CH4AcN6O4 (P-1); ML-r2SCAN+rVV10; effective hole mass: 11.0 m_0
Fe2Cr(NbO4)3 (R-3c); ML-r2SCAN+U; effective hole mass: 7.2 m_0
F4Rb2Zn (I4/mmm); ML-r2SCAN; effective hole mass: 2.52 m_0
KO4SnV (Pna21); ML-r2SCAN; effective hole mass: 2.79 m_0
C14H22P2Sn (P42mc); ML-r2SCAN+rVV10; effective hole mass: 3.7 m_0
Ca3P6Th2Ti (C2/m); ML-r2SCAN; effective hole mass: 0.59 m_0
CdCu2S2SnTe2 (C2); ML-HSE06 with spin–orbit coupling; effective hole mass: 0.56 m_0
CaCeO3 (Imma); ML-r2SCAN; effective hole mass: 1.79 m_0
C4H8ClAgOS (P21/c); ML-r2SCAN+rVV10; effective hole mass: 4.0 m_0
CuSrAlF6·H2O (C2/c); ML-r2SCAN; effective hole mass: 30.7 m_0
K3Tl3SnO8 (R-3m); ML-r2SCAN; effective hole mass: 2.69 m_0
BaMgMoO5 (C2); ML-r2SCAN; effective hole mass: 3.3 m_0
NH4La(C2O4)2 (P21/c); ML-r2SCAN+rVV10; effective hole mass: 7.4 m_0
Sr4LaCrTi4O15 (C2/c); ML-r2SCAN+U; effective hole mass: 7.0 m_0
CsHSeO3 (P-1); ML-r2SCAN; effective hole mass: 5.8 m_0
CuAlGeTe4 (Pc), carriers: holes; ML-HSE06 with spin-orbit coupling where it matters, averaged at 300 K, over all directions; average hole effective mass (HSE06): 0.43 m_0
I8Li2PuSr (P2/m); ML-r2SCAN+rVV10; effective hole mass: 1.65 m_0
Cu3Mg2O5 (Cmmm); ML-r2SCAN; effective hole mass: 1.28 m_0
Ga4O19Sc4Sr8 (P1); an ML model of a calculation of effective masses (r2SCAN on HSE06's structure, without spin-orbit coupling); average hole effective mass: 2.92 m_0
C10F3O2Te2Tl7 (P21); ML-r2SCAN+rVV10; effective hole mass: 1.05 m_0
F14Na3Sn2Tl5 (P1); ML-r2SCAN; effective hole mass: 3.9 m_0
Ca2B5O9F·H2O (P1); ML-r2SCAN; effective hole mass: 8.7 m_0
Mg3Mn2O11SrV2 (Amm2); ML-r2SCAN+U; effective hole mass: 11.4 m_0
O8Sm3Te2Ti3 (P21/m); ML-r2SCAN+U; effective hole mass: 7.6 m_0